A machine-learned model estimated all of the following values to approximate the stated functional; they are not calculations or measurements. Some random noise has been added.

For a system consisting of an interface between TaGe2 and Ge(110) containing Mg occupying one Ge site (remark: an idealized interface), the estimated r2SCAN minimum segregation energy (interface minus semiconductor interior, at the most favourable site) is about -1.94 eV.
Next is the nearest-neighbour pair of Te occupying one S site and a single Ca atom replacing Mo in bulk 2H-MoS2, where estimated HSE06 puts the neutral-pair binding energy (positive when the pair is more stable than its separate neutral parts) at 0.1 eV.
The defect binding energy (pair and separate parts all uncharged, positive means bound) obtained with estimated HSE06 for the 1NN complex of interstitial N with the Zn_i defect in tetragonal SrTiO3 is 3.0 eV.
In the estimated HSE06 description of the 1NN complex of substitutional Cr on the Ge site with an extra Zn atom between lattice sites in germanium, the pair stabilization energy (energy saved by combining two neutral defects into a neutral complex) is 2.09 eV.
For W substituting for In with C at a site normally held by P as its nearest neighbour in zinc-blende InP, the estimated HSE06 binding energy (separated minus paired, all defects neutral) is about 1.0 eV.
As for the Co_i defect and the N interstitial side by side in GaN, the association energy (energy released on pairing, with all species neutral) with estimated HSE06 comes out at 3.53 eV.
The estimated r2SCAN data give the relaxed interfacial work of separation for W(110)/rock salt-type ZrC(001) with 1.1e15 O atoms per square centimetre between film and substrate (remark: not checked against measurements) as 0.7 J/m².
With exchange and correlation described by estimated HSE06, the neutral-pair binding energy (positive when the pair is more stable than its separate neutral parts) for In occupying one Ge site in the first coordination shell of the Nb_i defect in Ge (Fd-3m) is 1.53 eV.
Going by estimated HSE06, the pair binding energy (neutral charge states, negative if unbound) for a single H atom replacing Sb paired with Si on the Sb sublattice at nearest-neighbour distance in GaSb (F-43m) should be 0.7 eV.
